* TaC/GaN(000$\bar{1}$) stack: ML-DFT-r2SCAN interface energy -0.25 J/m²
* Ni$_2$Ga$_3$/CdTe(001) stack: ML-DFT-r2SCAN interface energy 1.06 J/m²
* VSn$_2$/H-terminated diamond(111) stack: ML-DFT-r2SCAN interface energy -0.25 J/m²
* Nb$_3$Ge/InGaP$_2$(110) stack: ML-DFT-r2SCAN interface energy 0.18 J/m²
* Zr$_2$Ga/Cd$_2$SeTe(110) stack: ML-DFT-r2SCAN interface energy 0.01 J/m²
* Yb on GaSb(110): ML-DFT-r2SCAN interface energy -2.41 J/m²
* TiS/AlN(0001) stack: ML-DFT-r2SCAN interface energy 1.54 J/m²
* Ta$_2$Si/β-Ga$_2$O$_3$(100) stack: ML-DFT-r2SCAN interface energy 0.40 J/m²
* PdSb/diamond(110) stack: ML-DFT-r2SCAN interface energy 4.46 J/m²
* Ag$_3$Sn/InP(001) stack: ML-DFT-r2SCAN interface energy 0.62 J/m²
* ScCo/BeTe(110) stack: ML-DFT-r2SCAN interface energy 0.05 J/m²
* ZrNi on Si(111): ML-DFT-r2SCAN interface energy -0.52 J/m²
* CaAg on AlGaAs2(001): ML-DFT-r2SCAN interface energy -0.98 J/m²
* VSi$_2$/diamond(110) stack: ML-DFT-r2SCAN interface energy 4.06 J/m²
* YB$_2$/InGaAs$_2$(110) stack: ML-DFT-r2SCAN interface energy 0.40 J/m²
* NbGe2 on BeTe(110): ML-DFT-r2SCAN interface energy 1.21 J/m²
* ScRe2 on AlN(0001): ML-DFT-r2SCAN interface energy 1.83 J/m²
* Ru$_2$B$_3$/4H-SiC(0001) stack: ML-DFT-r2SCAN interface energy 1.21 J/m²
* YZn$_{12}$/BP(001) stack: ML-DFT-r2SCAN interface energy 1.12 J/m²
* Pt$_2$Ge/InP(001) stack: ML-DFT-r2SCAN interface energy 0.30 J/m²
* HfNi$_2$Si$_2$/Ga$_2$AsSb(110) stack: ML-DFT-r2SCAN interface energy 1.13 J/m²
* Ni$_2$Ge/ZnO(0001) stack: ML-DFT-r2SCAN interface energy 1.42 J/m²
* TiCu/AlGaN$_2$(0001) stack: ML-DFT-r2SCAN interface energy -0.60 J/m²
* VH$_2$/BAs(110) stack: ML-DFT-r2SCAN interface energy 1.33 J/m²
* Mo$_2$B/Si(001) stack, with interfacial H: ML-DFT-r2SCAN interface energy 1.30 J/m²
* Hf$_5$Si$_3$/Si(111) stack, with interfacial W: ML-DFT-r2SCAN interface energy 0.85 J/m²
* Yb$_3$Ge$_5$/O-terminated diamond(001) stack: ML-DFT-r2SCAN interface energy -3.71 J/m²
* PtSn$_2$/diamond(001) stack: ML-DFT-r2SCAN interface energy 4.46 J/m²
* Nb$_3$Pb/ZnSe(001) stack: ML-DFT-r2SCAN interface energy 0.46 J/m²
* ZrRu$_2$/6H-SiC(000$\bar{1}$) stack: ML-DFT-r2SCAN interface energy 0.87 J/m²
* YB12 on β-Ga2O3(100): ML-DFT-r2SCAN interface energy -0.70 J/m²
* FeGe on ZnO(000-1): ML-DFT-r2SCAN interface energy 1.52 J/m²